ML-r²SCAN gives Y2Pd4InSn in P-3m1 a modulus of elasticity of 103 GPa.

ML-r²SCAN gives the (112) surface of indium(III) phosphate (InPO4) in Cmcm (from the bulk band edges) an electron affinity (EA) of 5.13 eV.

ML-r²SCAN gives Be2Sn2SbAsP2 in Cc a reflectance in the transparent region below the gap of 0.295.

ML-r2SCAN+rVV10 gives Sr2Ca2BiSbN in Pmmn an imaginary part of the interband dielectric function at 5 eV of 8.36.